Estimates for ideal, clean interfaces

* enargite-type Cu$_{3}$PSe$_{4}$(010) covered by trigonal NiTe$_{2}$(0001): ML-estimated r²SCAN+rVV10 (remark: this method failed a lab check: work of separation) work of separation per unit area 0.5 J/m^2
* cubic CoAl$_{2}$O$_{4}$(100) covered by perovskite Ti$_{3}$AlC(100): ML-estimated r²SCAN+rVV10 (remark: this method failed a lab check: work of separation) work of separation per unit area 3.2 J/m^2
* P63/mmc InSe(0001) on Fm-3m Cs2GeF6(111): ML-estimated r²SCAN+rVV10 work of separation per unit area 0.2 J/m^2
* Pm-3m ScPt3(110) on P213 CoSi(110): ML-estimated r²SCAN+rVV10 work of separation per unit area 4 J/m^2